{"compound": "Ta4Ge", "space_group": "Pnnm, orthorhombic", "method": "ML-r²SCAN", "room-temperature resistivity [μΩ cm]": 118}
{"compound": "Mo2Fe3B2", "space_group": "Cmmm", "method": "ML-r²SCAN", "room-temperature resistivity [μΩ cm]": 34.2}